# A fitted model's guesses for possibly hypothetical materials (not calculations)

KNaSrHgSbAs (#26), Sb self-interstitial / ML-HSE06 hybrid DFT (remark: further charges may be stable) / charge-state transition level (+1/0) referenced to the VBM: 0.3 eV
Cs3MnF7 (#4) / ML-r2SCAN+U / electron effective mass: 21 m₀
LiNb3O8 (lithium triniobate) (#14) / ML-r2SCAN meta-GGA / electron effective mass: 4 m₀
LiCuTaO4 (#31) / ML-r2SCAN and HSE06 / ion-clamped dielectric constant: 4.3
ReRh in contact with a-SiO2 / ML-r2SCAN meta-GGA (remark: a learned potential made the glass; this method failed a lab check) / WF_eff: 4.5 eV
amorphous HfO2-SiO2-Nb2O5 (molar ratio 55.7:30.7:13.6) / ML-r2SCAN meta-GGA (remark: a learned potential made the glass) / static dielectric constant: 14
TiNbNi6 (#187), (20-21)-oriented surface / an ML model of the study of adsorption in HSE06 (starting from r2SCAN's structures) / hybrid-DFT (HSE06) adsorption energy for *H: -0.9 eV
BaSr6CaSn4 (#12) / ML-r2SCAN meta-GGA / electron effective mass: 0.3 m₀